| formula | symmetry | method | electron band mass [m_0] |
|---|---|---|---|
| Li$_{9}$V$_{21}$O$_{40}$ | I$\bar{4}$ | ML-r2SCAN+U | 10.6 |
| Mg$_{18}$VZn$_{12}$FeO$_{32}$ | P4/mmm | ML-r2SCAN+U | 0.34 |
| BaCaSiO$_{4}$ | P2$_{1}$/m | ML-r²SCAN | 0.52 |
| K$_{2}$RbLuAs$_{2}$ | P4$_{2}$/mnm | ML-r2SCAN+rVV10 | 0.32 |